Au6Mn6Er [P6/mmm], (11-21) surface by ML-RPBE → ΔE_C (RPBE) 2.6 eV
Y3Ru2 [R-3], (10-11) surface by ML-r2SCAN → oxygen adsorption energy calculated with the r²SCAN functional -2.8 eV